Values estimated by a neural network for real and hypothetical materials (not first-principles results).

ML-r²SCAN+rVV10 shifted to the HSE06 gap predicts that RbAgReCl6 (I-42d) has a long-wavelength refractive-index anisotropy of 0.037.